Machine-learning estimates, not calculations

{"formula": "NbAs₂(20-1) [C2/m]/GeS(100) [Pnma] junction", "xc": "estimated r2SCAN+rVV10", "remark": "this method failed a lab check: work of separation", "work per unit area to separate the interface into two free surfaces [J m-2]": 0.6}
{"formula": "Pm-3m YB6(111) on Pm-3m HoRh(111)", "xc": "estimated r2SCAN+rVV10", "work per unit area to separate the interface into two free surfaces [J m-2]": 3}
{"formula": "Fd-3m YNi2(111) on Fm-3m ScSb(100)", "xc": "estimated r2SCAN+rVV10", "work per unit area to separate the interface into two free surfaces [J m-2]": 2}
{"formula": "Ru₂Si(001) [Pnma]/Ca₃WO₆(010) [P2₁/c] junction", "xc": "estimated r2SCAN+rVV10", "remark": "this method failed a lab check: work of separation", "work per unit area to separate the interface into two free surfaces [J m-2]": 1.8}
{"formula": "CaAgAs(10-10) [P-62m]/SrCl₂(111) [Fm-3m] junction", "xc": "estimated r2SCAN+rVV10", "work per unit area to separate the interface into two free surfaces [J m-2]": 0.6}
{"formula": "ZrRu(110) [Pm-3m]/ZnSe(110) [F-43m] junction", "xc": "estimated r2SCAN+rVV10", "remark": "this method failed a lab check: work of separation", "work per unit area to separate the interface into two free surfaces [J m-2]": 2.2}
{"formula": "Fm-3m Al(100) on P63/mcm Zr5Al3C(0001)", "xc": "estimated r2SCAN+rVV10", "work per unit area to separate the interface into two free surfaces [J m-2]": 2.9}
{"formula": "P41212 Ti5Si4(001) on P4/mcc TaTe4(100)", "xc": "estimated r2SCAN+rVV10", "work per unit area to separate the interface into two free surfaces [J m-2]": 1.9}
{"formula": "MgSiAs₂(001) [I-42d]/In₄Se₃(010) [Pnnm] junction", "xc": "estimated r2SCAN+rVV10", "work per unit area to separate the interface into two free surfaces [J m-2]": 0.6}
{"formula": "SrTl(100) [Pm-3m]/Ti₃InN(100) [Pm-3m] junction", "xc": "estimated r2SCAN+rVV10", "work per unit area to separate the interface into two free surfaces [J m-2]": 2.5}
{"formula": "P63/mmc NiSb(0001) on I4/m Hf5Te4(110)", "xc": "estimated r2SCAN+rVV10", "work per unit area to separate the interface into two free surfaces [J m-2]": 2.1}
{"formula": "NbB(001) [Cmcm]/NaMgAs(001) [P4/nmm] junction", "xc": "estimated r2SCAN+rVV10", "remark": "this method failed a lab check: work of separation", "work per unit area to separate the interface into two free surfaces [J m-2]": 1.4}